Rough figures, taken from calculations and perturbed at random

We ran approximate HSE06 on a pair made of a Sc atom occupying a Hf lattice site and an Al atom occupying a Hf lattice site (Sc_Hf–Al_Hf) in orthorhombic HfO2 [Pca21] and found that its binding energy of the complex (isolated defects minus complex) for n-type limit, EF = Ec is -0.21 eV.